Predictions of a model fitted to DFT for known or invented materials (not first-principles results)

We ran ML-r²SCAN on Cu$_7$Ta$_2$Si metallic glass (remark: a learned potential made the glass) and found that its gravimetric density is 10.59 g/cc.